# Output of a DFT surrogate for possibly hypothetical materials (not first-principles results)

ML-r2SCAN+rVV10 predicts that non-crystalline SiCaOxNy (Si:Ca = 84:16, O:N = 94:6) (remark: a learned potential made the glass) has a ΔE_form of -2.89 eV atom⁻¹. ML-r2SCAN+rVV10 predicts that non-crystalline Hf0.63La0.21Sc0.16O1.815 (remark: a learned potential made the glass) has a ΔE_form of -3.77 eV atom⁻¹. ML-r2SCAN+rVV10 predicts that non-crystalline Hf0.67Si0.21La0.12O1.94 (remark: a learned potential made the glass) has a ΔE_form of -3.58 eV atom⁻¹. ML-r2SCAN+rVV10 gives non-crystalline Ge41In22Se37 (remark: a learned potential made the glass) a ΔE_form of -0.19 eV atom⁻¹.